Machine-learning estimates, not calculations

crystal	functional	remark	W_sep [J/m2]
body-centered cubic Li (110) grown on orthorhombic P₂O₅ (100)	estimated r2SCAN+rVV10	this method failed a lab check: work of separation	1.02
Cmc21 BaMgF4(010) on R-3m SrCN2(11-20)	estimated r2SCAN+rVV10	-	0.65
R-3m Pt2Te3(0001) on Pnnm Ti2Se(010)	estimated r2SCAN+rVV10	-	1.52
rock salt-structured KCl (110) with a TiN (001) overlayer	estimated r2SCAN+rVV10	this method failed a lab check: a work of adhesion's change between two substrates	0.41
A15 W (111) grown on tetragonal CuAu (110)	estimated r2SCAN+rVV10	-	4.2
inverse perovskite Ti₃InN (100) grown on 1T-PtTe₂ (0001)	estimated r2SCAN+rVV10	-	1.65
cubic FeRh (110) grown on cubic NaCl (100)	estimated r2SCAN+rVV10	this method failed a lab check: work of separation	0.47
cubic Laves phase YRh₂ (100) grown on pyrochlore Bi₂Ir₂O₇ (100)	estimated r2SCAN+rVV10	-	4.34
face-centered cubic Al (111) grown on rhombohedral NaN₃ (011̄2)	estimated r2SCAN+rVV10	this method failed a lab check: work of separation	0.31
tetragonal InGaAs₂ (001) [zincblende (100)] grown on tetragonal Ba₄As₂O (001)	estimated r2SCAN+rVV10	-	1.1
trigonal Ti₆O (0001) grown on orthorhombic Sr₂Sn (001)	estimated r2SCAN+rVV10	this method failed a lab check: work of separation	1.77
double perovskite Ca₃WO₆ (001) grown on orthorhombic Sb₂Se₃ (100)	estimated r2SCAN+rVV10	-	0.59
cubic TmAu (110) grown on orthorhombic HfSi (210)	estimated r2SCAN+rVV10	-	2.44
face-centered cubic Al (100) grown on hexagonal La (0001)	estimated r2SCAN+rVV10	-	2.25
inverse perovskite K₃AuO (110) grown on cubic Xe (110)	estimated r2SCAN+rVV10	-	0.15
SiO₂ (101) (I4̄2d) grown on rhombohedral InF₃ (0001)	estimated r2SCAN+rVV10	-	1.89
3C-Ag (111) grown on tetragonal K₂MgH₄ (001)	estimated r2SCAN+rVV10	this method failed a lab check: work of separation	0.5
orthorhombic Pt₃Ge₂ (100) grown on monoclinic Zn₃Mo₂O₉ (001)	estimated r2SCAN+rVV10	this method failed a lab check: work of separation	0.99
Mo(110) on BeAl2O4(101) (olivine structure)	estimated r2SCAN+rVV10	this method failed a lab check: a work of adhesion's change between two substrates	2.04
orthorhombic Y₃Ge₅ (010) grown on hexagonal CdSe (112̄0)	estimated r2SCAN+rVV10	this method failed a lab check: work of separation	0.98
orthorhombic PtGe₂ (110) grown on rhombohedral RbTbS₂ (101̄4)	estimated r2SCAN+rVV10	this method failed a lab check: work of separation	0.67
NaCl-type NaI (100) grown on tetragonal Zr₃GeO₈ (001)	estimated r2SCAN+rVV10	-	0.3
Co(0001) on MgB-ended MgB2(10−14) (aluminium diboride structure)	estimated r2SCAN+rVV10	this method has passed no lab check, and failed one on pairs that react	3.16
I4/mmm NbGa3(101) on P63mc Ru7B3(10-10)	estimated r2SCAN+rVV10	-	4.06
Zr-ended 211 MAX-structured Zr₂SnC (0001) with a RuAl (110) overlayer	estimated r2SCAN+rVV10	this method has passed no lab check, and failed one on pairs that react	4.54
GdFeO3-type SrRuO₃ (010) grown on tetragonal MoO₂ (001)	estimated r2SCAN+rVV10	-	1.8
tetragonal CrO₂ (100) grown on tetragonal Co₂B (110)	estimated r2SCAN+rVV10	-	2.31
P42/mnm Ti2N(210) on Fm-3m Co2FeAl(110)	estimated r2SCAN+rVV10	-	4.04
Pnnm RuP2(001) on R-3c Fe2O3(0001)	estimated r2SCAN+rVV10	-	1.72
cubic K₂O (111) grown on orthorhombic BaZnF₄ (110)	estimated r2SCAN+rVV10	-	0.63
tetragonal MnAl (001) grown on tetragonal LaCuOS (001)	estimated r2SCAN+rVV10	this method failed a lab check: work of separation	2.35
cubic ScNiBi (100) grown on tetragonal BiOBr (001)	estimated r2SCAN+rVV10	-	0.61